Estimates, from a fitted model

# ML-estimated bulk modulus K [GPa]; ML-estimated thermal conductivity [W/(m K)]
As2H10Se2O13 | 27.3, 1.33
Fe1.71Pb0.75Al0.29O4 | 110, 3.12
Ba2.94Ca0.06MoNbO8.5 | 72, 1.13
VGa | 145, 19.2
ScNb2N4 | 263, 8.9
SmMgO3 | 148, 4.56
Sn4C | 64, 6.1
YSbI8 | 10.5, 0.456
NbAlTiN | 187, 25.7
YbRu | 116, 31.2
Ti0.86Al0.094Pb0.006V0.04 | 107, 5.6
Pd0.91Te2Au0.09 | 63, 15.8
Cu(ClO3)2 | 18.8, 1.92
CaCo1.9Fe0.1As2 | 69, 13.4
FeHfMnV | 178, 15.2
MoTiTm | 94, 14.8